Estimated by a model fitted to DFT

ML-estimated HSE06 run on c-Si, Ga_Si substitutional defect and B at a site normally held by Si side by side finished: charge-conserving binding energy for B_Si(-1) + Ga_Si(-1) + h⁺ → B_Si–Ga_Si(-1) = -0.02 eV
ML-HSE06 run on α-Al2O3 in R-3c, Be on Al's site next to La on Al's site finished: defect-pair binding energy for Be_Al(+1) + La_Al(+1) → Be_Al–La_Al(+2) = 1.05 eV
estimated HSE06 run on quartz (SiO2) in P3221, complex of a C atom occupying a Si site and substitutional Fe on the Si sublattice finished: defect-pair binding energy for C_Si(+1) + Fe_Si(+1) → C_Si–Fe_Si(+2) = 0.01 eV
ML-estimated HSE06 run on monoclinic HfO2, complex of tungsten on the hafnium site and a lithium interstitial finished: binding energy (positive if they attract) (between neutral defects) = 1.06 eV
ML-predicted HSE06 run on Hf0.5Zr0.5O2 in hafnia's polar orthorhombic form, with Hf and Zr in alternate (001) planes, single K interstitial and the N_O substitutional defect on neighbouring sites finished: binding energy for E_F pinned at mid-gap = 0.31 eV
ML-predicted HSE06 run on β-Ga2O3, nearest-neighbor pair of Ni on the Ga site and Al in place of one Ga atom finished: energy released by the reaction Al_Ga(0) + Ni_Ga(-1) → Al_Ga–Ni_Ga(-1) = -0.03 eV
ML-HSE06 run on 3C-SiC, silicon vacancy paired with a Fe_i interstitial finished: binding energy for all-neutral constituents = 3.99 eV
ML-HSE06 run on α-SnO, Na on Sn's site next to S on O's site finished: association energy for Na_Sn(-1) + S_O(0) + 2 h⁺ → Na_Sn–S_O(+1) = 0.64 eV
surrogate HSE06 run on crystalline InGaZnO4, with Ga and Zn ordered in rows, interstitial F beside Si on the Zn site finished: binding energy for all-neutral constituents = 2.92 eV
ML-estimated HSE06 run on zinc-blende GaP, C_i defect and a single Mg atom replacing Ga side by side finished: binding energy (positive if they attract) (Mg_Ga(-1) + C_i(0) → Mg_Ga–C_i(-1)) = 0.46 eV
ML-estimated HSE06 run on zinc-blende SiGe, nearest-neighbour pair of Fe at an interstitial site and substitutional N on the Si site, an ordered alloy finished: reaction energy gain for N_Si(0) + Fe_i(+1) → N_Si–Fe_i(+1) = 0.68 eV
surrogate HSE06 run on wurtzite AlN, Li_i defect with a single W atom replacing Al as its nearest neighbour finished: binding energy for W_Al(+3) + Li_i(+1) → W_Al–Li_i(+4) = -1.42 eV